Estimates from a network trained on simulations for materials that may not exist (not simulated directly).

- AgCoInZn2Zr4 (Pmmm, no. 47): ML-r2SCAN meta-GGA E_form -0.24 eV atom⁻¹
- Ti5Si3 deposited on c-BN (110): ML-r2SCAN with HSE06 band edges (remark: this method failed a lab check) electron barrier height 3.12 eV
- Sc2Pt7Ru12 (P-6): ML-r2SCAN meta-GGA plasma frequency 2.94 eV
- a-Si0.76Mg0.13Te0.11O1.733N0.091: ML-r2SCAN+rVV10 (remark: a learned potential made the glass) formation energy per atom (E_form) -2.66 eV atom⁻¹